Output of a DFT surrogate.

When Sr2CuUO6 (P21/c, no. 14) (temp. 300 K) is calculated with ML-DFT (r2SCAN), the phonon frequency below which 90% of the heat is carried is 294 cm-1.
We ran ML-r2SCAN+rVV10 on YScS3 (P21/m) (at 300 K) and found that its phonon frequency below which 90% of the heat is carried is 167 cm-1.
We ran ML-DFT (r2SCAN) on Cs2YScSe4 (P-3m1) (at 300 K) and found that its phonon frequency below which 90% of the heat is carried is 119 cm-1.
We ran ML-DFT (r2SCAN) on PtSiO4 (I41/a, no. 88) (temp. 300 K) and found that its phonon frequency below which 90% of the heat is carried is 196 cm-1.
We ran ML-DFT (r2SCAN) on Y3LiSiSe7 (P63, no. 173) (temp. 300 K) and found that its phonon frequency below which 90% of the heat is carried is 97 cm-1.
We ran ML-DFT (r2SCAN) on Ba5CaO6 (C2/m) (at 300 K) and found that its phonon frequency below which 90% of the heat is carried is 236 cm-1.
When GaMnO(AsO4) (P-1, no. 2) (temp. 300 K) is calculated with ML-r2SCAN+U, the phonon frequency below which 90% of the heat is carried is 166 cm-1.
When Ga4PAs3 (P-43m, no. 215) (temp. 300 K) is calculated with ML-r2SCAN+rVV10, the phonon frequency below which 90% of the heat is carried is 117 cm-1.